The following values are all machine-learning estimates of the named functional's results, rather than calculations or measurements. Some random noise has been added.

[surrogate HSE06] The binding energy (neutral pair relative to its separate neutral parts, positive if bound) for Cl occupying one O site adjacent to the Pt_i defect in α-Al2O3 is 0.8 eV.
For the Ba_Zn substitutional defect and one Te atom in place of a host S atom in adjacent positions in the zinc-blende ZnS lattice, the complex binding energy (sum of the two neutral formation energies minus that of the neutral pair) at the surrogate HSE06 level of theory is 0.25 eV.
The surrogate HSE06 result for the pair binding energy of the V_Si defect as a nearest neighbour of a single As atom replacing N in Si3N4 (remark: all defects neutral) is 6.6 eV.
For a pair of adjacent defects in rutile SnO2 comprising the Ru interstitial and the La_Sn substitutional defect, the surrogate HSE06 neutral binding energy (referenced to the two isolated neutral defects, positive if pairing is favoured) is about 3.33 eV.
For the nearest-neighbour configuration of substitutional Ru on the Mo site and one Ta atom in place of a host Mo atom in monolayer MoSe2, the defect-pair binding energy (all species neutral, positive for attraction) expected from surrogate HSE06 is 0.5 eV.
Turning to SrTiO3 containing the Cu interstitial and Nb substituting for Ti as nearest neighbours, the surrogate HSE06 defect-pair binding energy (all species neutral, positive for attraction) amounts to about 0.4 eV.
The binding energy (separated minus paired, all defects neutral) that surrogate HSE06 assigns to Sb substituting for S immediately neighbouring N occupying one S site in bulk 2H-MoS2 is 0.2 eV.
For the association energy (energy released on pairing, with all species neutral) for the nearest-neighbour pair of the Ti interstitial and Cl occupying one Sb site in GaSb, the surrogate HSE06 value is 1.24 eV.
For zinc-blende ZnS containing an extra Cl atom between lattice sites and one Li atom in an interstitial position as nearest neighbours, the binding energy (separated minus paired, all defects neutral) expected from surrogate HSE06 is 3.2 eV.
For one C atom in an interstitial position and Ru substituting for Si in adjacent positions in the hafnon, HfSiO4 lattice (remark: all defects neutral), the pairwise binding energy at the surrogate HSE06 level of theory is 2.75 eV.
For the defect-pair binding energy of a pair of adjacent defects in zinc-blende InP comprising interstitial C and Hf occupying one In site (remark: all defects neutral), surrogate HSE06 yields 2.3 eV.
This section concerns a pair of adjacent defects in fluorite CeO2 comprising Co at a site normally held by Ce and the Na interstitial, whose binding energy (cost of moving the two defects far apart, all species neutral) in surrogate HSE06 is about 2.7 eV.
Question: For a defect pair in CaF2 with an interstitial Zr atom next to a single Ru interstitial, what is the neutral-pair binding energy (positive when the pair is more stable than its separate neutral parts) in surrogate HSE06? Answer: 1.14 eV.
Based on surrogate HSE06, the pair binding energy (energy of the isolated neutral defects minus that of the neutral pair) for the Ta interstitial as a nearest neighbour of the Ti interstitial in zinc-blende AlAs is estimated at 1.2 eV.
This section concerns substitutional C on the N site adjacent to an extra Co atom between lattice sites in wurtzite AlN, whose binding energy (separated minus paired, all defects neutral) in surrogate HSE06 is about 4.84 eV.
